# Estimates from a network trained on simulations for materials that may not exist

1. SrZnPF [P4/nmm], Er on Zn's site: ML-r²SCAN with HSE06 band edges (remark: further charges may be stable; 4f levels left out) donor level (1+/0) above E_v 1.68 eV